Ba2CaSe3 (#164) by ML-r²SCAN+rVV10 shifted to the HSE06 gap → refractive index at 589 nm (E ⊥ c) 2.34
CaInGaF6 (#156) by ML-r²SCAN shifted to the HSE06 gap → refractive index at 589 nm (E ⊥ c) 1.66
LuCrO3 (R3c) by ML-r²SCAN shifted to the HSE06 gap → refractive index at 589 nm (E ⊥ c) 2.16
Ba2Cu2PtO6 (#166) by ML-r²SCAN shifted to the HSE06 gap → refractive index at 589 nm (E ⊥ c) 2.71
NaBiTeSe (#186) by ML-r²SCAN+rVV10 shifted to the HSE06 gap → refractive index at 589 nm (E ⊥ c) 4.88
Lu2Zn2CdO6 (#146) by ML-r²SCAN shifted to the HSE06 gap → refractive index at 589 nm (E ⊥ c) 2.01
NpO2F (P3m1) by ML-r²SCAN shifted to the HSE06 gap + SOC → refractive index at 589 nm (E ⊥ c) 2.18
Ga2TeSe2 (I41md) by ML-r²SCAN+rVV10 shifted to the HSE06 gap → refractive index at 589 nm (E ⊥ c) 2.84
TaAlPdO6 (#163) by ML-r²SCAN shifted to the HSE06 gap + SOC → refractive index at 589 nm (E ⊥ c) 2.70
TlMnAsF6 (#187) by ML-r²SCAN+U+rVV10 shifted to the HSE06 gap → refractive index at 589 nm (E ⊥ c) 1.61
Cu2MnSnS4 (#82) by ML-r²SCAN shifted to the HSE06 gap → refractive index at 589 nm (E ⊥ c) 3.26
SrCd(OH)2Br2 (#156) by ML-r²SCAN+rVV10 shifted to the HSE06 gap → refractive index at 589 nm (E ⊥ c) 1.84
KSr2TcH6 (P-3m1) by ML-r²SCAN shifted to the HSE06 gap → refractive index at 589 nm (E ⊥ c) 2.10
SrScAgF6 (#163) by ML-r²SCAN+rVV10 shifted to the HSE06 gap → refractive index at 589 nm (E ⊥ c) 1.50
RbPd2Cl5 (#140) by ML-r²SCAN+rVV10 shifted to the HSE06 gap → refractive index at 589 nm (E ⊥ c) 2.05
CsAgCl2 (#140) by ML-r²SCAN shifted to the HSE06 gap + SOC → refractive index at 589 nm (E ⊥ c) 1.80
BaSiTeO6 (#163) by ML-r²SCAN shifted to the HSE06 gap → refractive index at 589 nm (E ⊥ c) 1.79
AgMgRhF6 (#163) by ML-r²SCAN shifted to the HSE06 gap → refractive index at 589 nm (E ⊥ c) 1.68
CsDy7NbCl27 (R-3) by ML-r²SCAN+rVV10 shifted to the HSE06 gap → refractive index at 589 nm (E ⊥ c) 1.90
Ba4CoO6 (#167) by ML-r²SCAN+U shifted to the HSE06 gap → refractive index at 589 nm (E ⊥ c) 2.36
α-Li6UO6 by ML-r²SCAN shifted to the HSE06 gap + SOC → refractive index at 589 nm (E ⊥ c) 1.80
InCrSO6 (P-31c) by ML-r²SCAN+U shifted to the HSE06 gap → refractive index at 589 nm (E ⊥ c) 2.01
SrLa2HfO6 (#148) by ML-r²SCAN shifted to the HSE06 gap → refractive index at 589 nm (E ⊥ c) 2.03
CaAgBCl6 (#163) by ML-r²SCAN shifted to the HSE06 gap → refractive index at 589 nm (E ⊥ c) 1.79